Formula	Symmetry	Method	ρλ product along the best axis [×10⁻¹⁶ Ω m²]
PtFeY₂C	#123	ML-r2SCAN meta-GGA	12.6
Pd₈As	#139	ML-r2SCAN meta-GGA	8.5
Zn₁₀Al₂Ti₁₁HfY	#9	ML-r2SCAN meta-GGA	28.9
Ti6AgO2	P-62m	ML-r2SCAN meta-GGA	15.5
SrTe₂As₂	#139	ML-r2SCAN meta-GGA	10.7
SnAgIn	#186	ML-r2SCAN meta-GGA	12.4
ordered Ti₁.₅Hf₀.₅Pd	#123	ML-r2SCAN meta-GGA	10.4
WNi3Rh2	Cmmm	ML-r2SCAN meta-GGA	9.9
In₃Pd₄Sc	#123	ML-r2SCAN meta-GGA	10.7
Al₅Pt₃Zr₂	#36	ML-r2SCAN meta-GGA	10.6
InZr₂S	#160	ML-r2SCAN meta-GGA	15.1
Mg₂Mn₄Po₃As₈Pd₁₂	#6	ML-r2SCAN meta-GGA	19.3
Rh₈Si	#139	ML-r2SCAN meta-GGA	6.76
Ti₆AlN₄	#63	ML-r2SCAN meta-GGA	12.5
Ga₃Ca₃Si₂	#63	ML-r2SCAN meta-GGA	17.2
FPbFeO4	Cmcm	ML-r²SCAN+U	37.8